Estimated by a model fitted to DFT

## Fm-3m KBr(100) on F-43m BAs(100)
estimated r2SCAN+rVV10 results
W_sep: 0.37 J m-2

## Zr(0001) bonded to O-terminated PdCoO₂(0001)
estimated r2SCAN+rVV10 results
remark: this method has passed no lab check, and failed one on pairs that react
W_sep: 6.07 J m-2